cubic Cu3MoAsPd4Pt2 in Fm-3m was studied in ML-r2SCAN meta-GGA, where its plasma frequency equals 3.3 eV.

Within ML-r2SCAN, from the Fermi surface, VFeCu in Imma is found to have a mean plasma frequency of 3.7 eV.

tetragonal La2NdAlBr3 in P4/mmm was studied in ML-r2SCAN+rVV10, where its plasma frequency equals 2.7 eV.

Within ML-r2SCAN meta-GGA, SrPd2Ge2 in P4/nmm is found to have a plasma frequency of 4.9 eV.